These calculated values have been blurred a little, so none is exact

With approximate HSE06, we obtain for H at an interstitial site adjacent to substitutional Sc on the Hf site in HfO2 [Pca21] a thermodynamic charge transition level (+1/0) from the valence band of 0.37 eV.

With approximate HSE06, we obtain for a complex of boron replacing a carbon atom and boron substituting for silicon in 3C-SiC [F-43m] a +1/0 charge-state transition energy above the VBM of 0.35 eV.